{"compound": "CdAs2F12", "space_group": "I-42d", "method": "ML-r2SCAN shifted to the HSE06 gap", "direct absorption onset at α = 10 μm⁻¹ [eV]": 8.28}
{"compound": "Sr2SiO4", "space_group": "Pnma", "method": "ML-r2SCAN shifted to the HSE06 gap", "direct absorption onset at α = 10 μm⁻¹ [eV]": 7.14}